1. La$_5$Ag$_2$Nb$_2$ (space group No. 55): ML-r2SCAN predicted band-gap energy 0.0 eV